# Properties predicted by machine learning for possibly hypothetical materials

interface of AlSb with In₀.₃₁₂₅Ga₀.₆₈₇₅As₀.₀₆₂₅Sb₀.₉₃₇₅, (001) orientation, at the in-plane lattice constant of Al₀.₈₇₅Ga₀.₁₂₅Sb; ML-HSE06+SOC (remark: this method failed a lab check); valence band discontinuity ΔE_v (positive if higher in AlSb): -0.50 eV
interface of Ga₀.₃₁₂₅Al₀.₆₈₇₅As with AlP₀.₅As₀.₅, (110) orientation, at the in-plane lattice constant of In₀.₁₂₅Al₀.₈₇₅As; ML-HSE06+SOC (remark: this method failed a lab check); valence band discontinuity ΔE_v (positive if higher in Al₀.₆₈₇₅Ga₀.₃₁₂₅As): 0.32 eV
interface of In₀.₃₇₅Al₀.₆₂₅As₀.₉₃₇₅Sb₀.₀₆₂₅ with AlAs, (001) orientation, at the in-plane lattice constant of InP; ML-HSE06+SOC (remark: this method failed a lab check); valence band discontinuity ΔE_v (positive if higher in In₀.₃₇₅Al₀.₆₂₅As₀.₉₃₇₅Sb₀.₀₆₂₅): 0.18 eV
interface of AlSb₀.₈₇₅As₀.₁₂₅ with In₀.₆₂₅Al₀.₁₂₅Ga₀.₂₅As, (001) orientation, at the in-plane lattice constant of GaSb; ML-HSE06+SOC (remark: this method failed a lab check); valence band discontinuity ΔE_v (positive if higher in AlAs₀.₁₂₅Sb₀.₈₇₅): 0.06 eV